Estimates, from a fitted model

For each compound: ML-estimated band gap [eV]; ML-estimated Hill shear modulus [GPa]; ML-estimated atomic volume Ω [Å³]; ML-estimated elastic modulus E [GPa]
V2Zr2O9: 3.23, 44.5, 14.73, 119
In1.82Na0.18Se2.65: 1.67, 14.2, 27.8, 36.8
Al3BTeO9: 5.21, 82, 10.70, 210
V2Si2O7: 2.11, 82, 10.34, 222
FeAsSe3: 0.78, 17.0, 22.7, 43.5
VBiS2O8: 2.27, 30.4, 12.97, 74
CuNdBaS3 [Cmcm]: 2.26, 30.6, 23.9, 76
Tl2Hf(AsSe3)2: 1.06, 15.2, 27.1, 38.1
Sn(SbO3)2: 2.75, 57, 13.03, 147
ErNaK2Cl6: 6.64, 10.7, 28.2, 26.8
Mg2BaN2: 2.32, 59, 15.97, 144
Cs0.08Na2.92BiO4: 2.57, 33.4, 13.59, 83
EuBr3: 2.45, 11.0, 30.1, 28.8
BaS5Si2: 4.23, 16.5, 24.8, 42.5
SrTeMo2O9: 3.14, 26.6, 14.00, 70
MgSiAg2Se4: 2.50, 14.8, 24.5, 41.2
Ho21Na6Se34Cl: 2.11, 26.4, 25.2, 66
BaMn2Bi1.6Sb0.4: 0.11, 19.3, 29.3, 48.1
RuKB3O7: 2.17, 28.3, 12.28, 72
Ba0.86Nb2Sn0.14O6: 3.41, 59, 13.67, 151
ZnSnP1.2As0.8: 1.24, 37.0, 23.5, 94
Mn4FeO5 [P63mc]: 3.09, 40.4, 11.94, 106
In0.02Ga0.98P: 2.26, 53, 20.4, 134
S0.97Se0.03: 2.61, 6.1, 25.8, 15.7